However they are worded, all statements below give machine-learned estimates of the named method's results, not calculations or measurements. Some random noise has been added.

Here the binding energy (cost of moving the two defects far apart, all species neutral) for substitutional Cr on the Ge site with a single Mn interstitial as its nearest neighbour in SiGe (F-43m) is given by ML-predicted HSE06 as 2.7 eV.
ML-predicted r2SCAN puts the segregation energy (best interface site versus semiconductor bulk, negative values favour pile-up) for the Bi-on-Si substitution in the interfacial region of V3Si (A15)/SiGe(001) (remark: an idealized interface) at -0.6 eV.
Q: What is the ML-predicted HSE06 pair binding energy for the Sb_Mo substitutional defect as a nearest neighbour of an added Pd atom on top of the layer in monolayer MoTe2 (remark: all defects neutral)? A: 2.2 eV.
With exchange and correlation described by ML-predicted r2SCAN, the interfacial dopant segregation energy for interstitial Fe located at the Si(111)/Li boundary (remark: an idealized interface) is -0.94 eV.
What does ML-predicted HSE06 give for the defect-defect binding energy of interstitial Mn and a single S interstitial side by side in bulk 2H-WSe2 (remark: all defects neutral)? 1.47 eV.
The ML-predicted r2SCAN value of the interfacial segregation energy for the amorphous Ta0.8Zr0.2O2.4/SiGe3(001) interface with the Au_i defect (remark: an idealized interface; a learned potential made the glass) is -0.9 eV.
Here the relaxed separation work (lower of the values for leaving the impurity on the film or on the substrate) for Tl(0001) in contact with β-gallia-type Ga2O3(100) across an interface containing H at 1/4 monolayer coverage (remark: this method failed a lab check: a work of adhesion's change between two substrates) is given by ML-predicted r2SCAN+rVV10 as about 0.5 J/m².
Applied to Si (Fd-3m) containing the Mo_i defect attached to a vacancy with three Mg on neighbouring lattice sites, ML-predicted HSE06 gives the trap binding energy (last interstitial only, all species neutral, positive if trapped) as about 2.5 eV.
The ML-predicted r2SCAN prediction for the interfacial work of separation (both surfaces relaxed, impurity retained by the one that binds it more strongly) of Pt(001) in contact with lithium niobate-type LiNbO3(11-20) across an interface containing C at a dose of 3.7e14 cm^-2 (remark: not checked against measurements) is 0.4 J/m².
ML-predicted HSE06 puts the binding energy (energy released when two neutral defects form a neutral pair) for the nearest-neighbour pair of As occupying one Si site and Na at an interstitial site in SiGe at about 0.2 eV.
The ML-predicted r2SCAN data give the relaxed separation work (lower of the values for leaving the impurity on the film or on the substrate) for Sr(111) on Al-ended 211 MAX-type Ti2AlC(0001) with 5.7 F atoms per square nanometre trapped beneath the film (remark: not checked against measurements) as 1.3 J/m².
If ML-predicted r2SCAN is used for the In(101)/fluorite-type NiSi2(110) junction incorporating F at a coverage of 0.90 ML (remark: not checked against measurements), the resulting work of separation after relaxation is about 0.5 J/m².
In the ML-predicted r2SCAN description of an interstitial vanadium atom where amorphous SnO2 meets Si(001) (remark: an idealized interface; a learned potential made the glass), the interfacial dopant segregation energy is -2.9 eV.
For the binding energy (energy released when two neutral defects form a neutral pair) of a complex of one B atom in place of a host Si atom and an extra Zr atom between lattice sites at nearest-neighbour separation in silicon, ML-predicted HSE06 yields about 2.09 eV.
When Ir(111) on Ni2B(101) (CuAl2 structure) with 0.86 ML of Si between them (remark: this method has passed no lab check, and failed one on pairs that react) is treated with ML-predicted r2SCAN+rVV10, the relaxed interfacial work of separation is 4.58 J/m2.
